crystal	space group	theory	ε<sub>ion</sub>
AsCuO<sub>3</sub>	Ama2, orthorhombic	ML-r²SCAN	3.12
FeGaO<sub>3</sub>	P6<sub>3</sub>/mmc, hexagonal	ML-r2SCAN+U and HSE06	10.9
Y<sub>2</sub>MnS<sub>4</sub>	Fd-3m, cubic	ML-r2SCAN and HSE06	7.1
KLaGeS<sub>4</sub>	P2<sub>1</sub>, monoclinic	ML-r2SCAN and r2SCAN+rVV10	6.0
Mg6Mn3W2O14	C2	ML-r2SCAN+U and HSE06	9.0
Cs2PtCl6	P1	ML-r2SCAN and r2SCAN+rVV10	1.89
ordered Ba<sub>3</sub>BiSb<sub>0.5</sub>P<sub>0.5</sub>	P2<sub>1</sub>/c, monoclinic	ML-r2SCAN and r2SCAN+rVV10	9.3
BaCa<sub>2</sub>As<sub>2</sub>	P-3m1, trigonal	ML-r2SCAN and r2SCAN+rVV10	6.8
Be<sub>2</sub>Al<sub>2</sub>Cd<sub>3</sub>In<sub>3</sub>Ag<sub>5</sub>Se<sub>15</sub>	Cm, monoclinic	ML-r2SCAN and r2SCAN+rVV10	3.07
Cu<sub>2</sub>SiS<sub>3</sub>	Imm2, orthorhombic	ML-r²SCAN	2.08
Sc2Cu3Sb4H3ClO13	P-42m	ML-r2SCAN and HSE06	13.6
NaInCr<sub>4</sub>Se<sub>8</sub>	F-43m, cubic	ML-r2SCAN and HSE06	2.46